None of the values below was calculated or measured; each is a machine-learned estimate of what the named method would yield. Some random noise has been added.

According to ML-predicted HSE06, the neutral binding energy (referenced to the two isolated neutral defects, positive if pairing is favoured) for the F_i defect directly beside the Na_i defect in silicon equals 0.7 eV.
The table lists the ML-predicted HSE06 binding energy (energy released when two neutral defects form a neutral pair) for Ca substituting for Ge and a single Si vacancy side by side in SiGe (F-43m) as about 3.13 eV.
ML-predicted HSE06 pair binding energy (energy of the isolated neutral defects minus that of the neutral pair) for the nearest-neighbour pair of Ca at a site normally held by Si and an interstitial N atom in SiGe, ordered as zinc blende (the real alloy is random): 2.01 eV.
We report the ML-predicted HSE06 cluster binding energy (isolated neutral vacancy and dopants minus the neutral cluster) for a single BeN3V defect in Ge (Fd-3m) as 5.99 eV.
ML-predicted HSE06 predicts the pair binding energy for a complex of vanadium at an interstitial site and Pd on the Ge sublattice at nearest-neighbour separation in SiGe, ordered as zinc blende (the real alloy is random) (remark: all defects neutral) to be 1.98 eV.
Note that the ML-predicted HSE06 neutral-pair binding energy for a pair of adjacent defects in germanium comprising substitutional Co on the Ge site and a single Pd interstitial is 1.52 eV.
The ML-predicted HSE06 number for the pairwise binding energy of Re on a host lattice site and a substitutional Cl atom in adjacent positions in the silicon lattice (remark: all defects neutral) is 2.0 eV.
According to ML-predicted HSE06, the defect-pair binding energy (all species neutral, positive for attraction) for the P_Si substitutional defect next to interstitial Pd in Si equals 0.5 eV.
The ML-predicted HSE06 data give the binding energy (energy released when two neutral defects form a neutral pair) for Nb occupying one Ge site directly beside Cr occupying one Si site in SiGe as 2.3 eV.
The ML-predicted HSE06 result for the neutral binding energy (referenced to the two isolated neutral defects, positive if pairing is favoured) of the Bi-on-Ge substitution and Bi occupying one Ge site side by side in SiGe is -0.2 eV.
For the nearest-neighbour configuration of Cl at an interstitial site and the Zr interstitial in silicon, the pair stabilization energy (energy saved by combining two neutral defects into a neutral complex) at the ML-predicted HSE06 level of theory is 0.56 eV.
We consider a defect pair in Si with substitutional Ta on the Si site next to substitutional Sn on the Si site (remark: all defects neutral), for which the ML-predicted HSE06 defect-defect binding energy is 1.0 eV.
With the ML-predicted HSE06 functional, the complex binding energy (sum of the two neutral formation energies minus that of the neutral pair) for Si with one Co atom in an interstitial position sitting right next to an extra C atom between lattice sites works out to 1.5 eV.
